Estimated by a model fitted to DFT

Within ML-estimated r²SCAN+rVV10, TmTl(110) (Pm-3m) with a TaNi3(010) (Pmmn) overlayer is found to have a work of separation of 3.5 J/m².
GdScO3(001) (Pnma) with a KHgF3(110) (Pm-3m) overlayer was studied in ML-estimated r²SCAN+rVV10, where its work of separation equals 2.31 J/m².
SrY2O4(001) (Pnma) with a Be(0001) (P63/mmc) overlayer was studied in ML-estimated r²SCAN+rVV10 (remark: this method failed a lab check: work of separation), where its work of separation equals 1.55 J/m².
Within ML-estimated r²SCAN+rVV10, TmAu(110) (Pm-3m) with a Nb2C(100) (Pnma) overlayer is found to have a work of separation of 3.17 J/m².
GeTe(110) (Fm-3m) with an ErSb(100) (Fm-3m) overlayer was studied in ML-estimated r²SCAN+rVV10 (remark: this method failed a lab check: work of separation), where its work of separation equals 0.62 J/m².
Within ML-estimated r²SCAN+rVV10, SrSnO3(010) (Pnma) with a ZnSnP2(100) (I-42d) overlayer is found to have a work of separation of 1.01 J/m².
Within ML-estimated r²SCAN+rVV10, MgSiN2(100) (Pna21) with a Nb2O5(001) (C2/c) overlayer is found to have a work of separation of 1.74 J/m².
Within ML-estimated r²SCAN+rVV10, MoTe2(001) (P21/m) with an AuZn(110) (Pm-3m) overlayer is found to have a work of separation of 0.65 J/m².